Task: estimate the ML-DFT-r2SCAN result for trigonal Ba₃SbAs₅Pd₅Rh₂ (space group P3m1).
Answer: bulk modulus 85 GPa

Q: What does ML-DFT-r2SCAN give for orthorhombic Sc₈SbPSe₆ (space group Immm)?
A: The predicted band-gap energy is 0.00 eV.

Task: estimate the ML-DFT-r2SCAN result for tetragonal La₂NiPtN (space group P4/mmm).
Answer: predicted band-gap energy 0.00 eV

Task: estimate the ML-r2SCAN+rVV10 result for rhombohedral CaLa₇Si₈Te₂₄ (space group R3).
Answer: shear modulus G 10.1 GPa

Task: estimate the ML-r2SCAN+rVV10 result for non-crystalline Sn₀.₄₃Zn₀.₃₅Al₀.₂₂O₁.₅₄ (remark: a learned potential made the glass).
Answer: Young's modulus 124 GPa

Q: What does ML-DFT-r2SCAN give for the tetragonal ZnBe₂O₃(116) surface (space group I-4m2)?
A: The ionization potential (IP) is 6.43 eV.

Q: What does ML-DFT-PBEsol give for orthorhombic Hf₇B₆CN₂ (space group Cmmm)?
A: The ΔEf is -1.23 eV atom⁻¹.

Task: estimate the ML-DFT-r2SCAN result for hexagonal neodymium oxide (calculated at 300 K).
Answer: phonon thermal conductivity of the isotopically pure crystal 5.6 W m⁻¹ K⁻¹

Q: What does ML-DFT-r2SCAN give for Rb4BeP2 (space group R-3m)?
A: The predicted band-gap energy is 1.29 eV.

Q: What does ML-r2SCAN+rVV10 give for amorphous Zn81Ag19 oxide (remark: a learned potential made the glass)?
A: The Young's modulus is 78 GPa.

Q: What does ML-r2SCAN+rVV10 give for monoclinic LiFeTe₂ (space group Pc)?
A: The ΔEf is -0.42 eV atom⁻¹.

Q: What does an ML model of a learned potential give for non-crystalline silicon scandium lanthanum oxynitride (Sc/(Si+Sc+La) = 0.28, La/(Si+Sc+La) = 0.1, N/(N+O) = 0.23)?
A: The density is 3.34 g/cc.

Q: What does ML-DFT-r2SCAN give for hexagonal MoNiC₂ (space group P6₃mc)?
A: The predicted band-gap energy is 0.00 eV.

Q: What does ML-r2SCAN+rVV10 give for monoclinic SrIn₂Bi₂ (space group P2/m)?
A: The predicted band-gap energy is 0.00 eV.

Q: What does ML-DFT-HSE06 give for the point defect N_S in trigonal Cd₂SeS (space group P3m1) (remark: further charges may be stable)?
A: The (0/−1) defect level above the top of the valence band is 0.31 eV.

Q: What does ML-DFT-r2SCAN give for YNbO4 (space group I41/a)?
A: The average lattice thermal conductivity κL at 300 K without isotope scattering (Boltzmann transport equation, r2SCAN) is 4.5 W m⁻¹ K⁻¹.

Q: What does ML-r2SCAN+rVV10 give for Fm-3m KBr(110) on Cmce Ta3I7(001) (remark: this method failed a lab check)?
A: The ideal work of separation is 0.14 J/m^2.

Task: estimate the ML-DFT-r2SCAN result for triclinic Nb₃SbAs₂S₈O₄ (space group P-1).
Answer: effective hole mass 3.7 m_e

Task: estimate the ML-DFT-r2SCAN result for the η-carbide W₃Co₃C(111) surface.
Answer: vacuum work function 4.69 eV

Task: estimate the ML-r2SCAN+rVV10 result for non-crystalline Al₀.₃₇As₀.₂₈N₀.₁₉H₀.₁₆ (2.616 g/cm3) (remark: a learned potential made the glass).
Answer: formation energy relative to the pure elements -0.66 eV atom⁻¹

Task: estimate the ML-DFT-r2SCAN result for tetragonal ZrCrMnN (space group I4mm).
Answer: ħω_p 2.72 eV

Task: estimate the ML-DFT-r2SCAN result for hexagonal MnAuZn₄ (space group P6/mmm).
Answer: ħω_p 5.48 eV

Q: What does ML-r2SCAN+rVV10 with HSE06 band edges give for the Li₃PO₄(110)–Sb(0001) interface?
A: The Ec − EF at the interface is 5.33 eV.

Task: estimate the ML-DFT-r2SCAN result for monoclinic Pt₄CuSn (space group C2/m).
Answer: ΔEf -0.26 eV atom⁻¹

Q: What does ML-r2SCAN+rVV10 with HSE06 band edges give for P4/mbm Mo3B2(100) on P-4m2 AlInAs2(112) [zincblende (110)] (remark: this method failed a lab check)?
A: The Ec − EF at the interface is 0.61 eV.

Task: estimate the ML-r2SCAN+rVV10 result for orthorhombic SnSr₂TeSe₂ (space group Cmc2₁).
Answer: effective mass of electrons 0.40 m_e

Q: What does ML-HSE06 + spin-orbit coupling give for In₀.₆₈₇₅Al₀.₃₁₂₅As₀.₈₁₂₅P₀.₁₈₇₅/AlAs₁₋ₓSbₓ (x = 0.6875), coherently strained to (110)-oriented GaP₀.₂₅Sb₀.₇₅ (remark: this method failed a lab check)?
A: The conduction band discontinuity ΔEc (positive if higher in AlAs₀.₃₁₂₅Sb₀.₆₈₇₅) is 0.61 eV.

Q: What does an ML model of a learned potential give for amorphous Si84Sr12Ti4 oxide?
A: The density is 2.48 g/cc.

Q: What does ML-DFT-r2SCAN give for Ca5Mg4Be6As5P5 (space group I4mm)?
A: The effective mass of electrons is 0.45 m_e.

Task: estimate the ML-r2SCAN+rVV10 result for monoclinic Mo₄O₄(AsO₄)₅ (space group Cc).
Answer: ΔEf -1.67 eV atom⁻¹

Task: estimate the ML-r2SCAN+rVV10 result for amorphous Al86Hf9Sr5 oxide (remark: a learned potential made the glass).
Answer: formation energy relative to the pure elements -3.28 eV atom⁻¹

Q: What does ML-r2SCAN with HSE06 band edges give for Ti3Au on AlN(10-10) (remark: this method failed a lab check)?
A: The Ec − EF at the interface is 2.39 eV.